About these data: all values are estimated by a machine-learned model of the named method and are neither calculated nor measured. Some random noise has been added.

ML-DFT-HSE06 | a niobium substitutional on zinc adjacent to palladium in an interstitial position in zincblende ZnSe | binding energy of the complex for neutral defects (positive means attraction) | about 1.8 eV
ML-r2SCAN+rVV10 relaxed work of separation (impurity left on the energetically preferred surface) for Pb(001) deposited over chlorine at a coverage of 1.55 ML on N-terminated Ti3AlN(001) (antiperovskite structure) (remark: this method has passed no lab check, and failed one on pairs that react): 1.0 J m⁻².
The ML-r2SCAN+rVV10 functional places the relaxed work of separation (impurity left on the energetically preferred surface) for the In(101)/YF3(111) (β-YF3 structure) junction incorporating 5.0 atoms/nm² of hydrogen (remark: this method failed a lab check: a work of adhesion's change between two substrates) at about 0.5 J m⁻².
Density functional theory with ML-DFT-HSE06 puts the capture energy (drop in energy on adding one neutral interstitial to the neutral cluster) for a cluster of two As substituted next to a vacancy in diamond-cubic Ge (Fd-3m) with an interstitial tungsten atom attached at about 3.0 eV.
With ML-DFT-HSE06, the binding energy of the complex for neutral pair from neutral constituents (energy released on pairing) for a pair made of Te at the N position and a Cr interstitial defect in 2H-aluminum nitride is about 0.7 eV.
Estimated binding energy (positive if they attract) (between neutral defects) for the Mn_i–Fe_i pair in zinc-blende AlAs (ML-DFT-HSE06): 1.4 eV.
For the interfacial segregation energy (energy at the preferred interface site, taking the semiconductor interior as zero) for an interface between YSi (CrB type) and SiGe(110) containing interstitial titanium (remark: an idealized interface), the ML-DFT-r2SCAN value is -1.61 eV.
In the case of tantalum at an interstitial site in the interfacial region of Yb3Ge5/Ge(001) (remark: an idealized interface), the energy of segregation (dopant at the optimal interface site minus dopant in the semiconductor) from ML-DFT-r2SCAN is -2.3 eV.
Using ML-DFT-r2SCAN, we find that the segregation energy per atom (most stable interface position minus a position inside the semiconductor) for selenium on a host lattice site placed at the TaRu-on-Si(111) interface (remark: an idealized interface) is -1.55 eV.
